# Properties predicted by machine learning

strontium arsenide (Sr3As2) [I-42d] | ML-r²SCAN+rVV10 | E: 57 GPa